- SrIn2O4 (space group Pna21): ML-r2SCANh low-frequency dielectric constant 15.2